ML estimates for real and hypothetical materials (not calculations).

[ML-r2SCAN+rVV10] film of cubic Cu₃VS₄(110) on tetragonal ZrO₂(100) (remark: this method failed a lab check): work of separation per unit area = 1.05 J/m^2